# Approximate values from a learned model for real and hypothetical materials

With ML-RPBE, we obtain for the (100) surface of CuHf2S4 (space group Fd-3m) a RPBE-calculated adsorption energy E_ads for CO of -0.64 eV.
With ML-RPBE, we obtain for the Sc₆PdAs₂S₃ (001) surface (space group C2/m, No. 12) a DFT-RPBE adsorption energy E_ads of C of 2.83 eV.